Predictions of a model fitted to DFT

ML-r2SCAN meta-GGA run on Ti (P63/mmc, No. 194), W at infinite dilution finished: dissolution energy from the elemental solute = 0.75 eV
ML-r2SCAN+rVV10 run on LiCa4TiP4CS17 (P-1, No. 2) finished: hole effective mass = 11.2 mₑ